TlCs3As2 (Ibam)
functional: ML-r2SCAN+rVV10 shifted to the HSE06 gap
direct absorption edge (α = 1 μm⁻¹): 1.20 eV

Mg5BaAs4 (P-3m1), Pd incorporated on the Mg sublattice, in the growth that favours it most
functional: ML-r2SCAN with HSE06 band edges
remark: further charges may be stable
defect formation energy of the -1 charge state for EF at the valence band edge: 2.11 eV

Al2CoLi (Fm-3m)
functional: ML-r2SCAN+rVV10
magnetization: 0.007 T

TeSr3Se4 (Pm)
functional: ML-r2SCAN with spin–orbit coupling
r2SCAN Eg w/ SOC: 0.84 eV